formula; functional; remark; hole barrier from the first layer into the second layer [eV]
In0.8125Al0.1875As0.1875P0.8125/In0.0625Ga0.9375As0.75P0.25 on GaSb(110); ML-HSE06 with spin–orbit coupling; this method failed a lab check; -0.47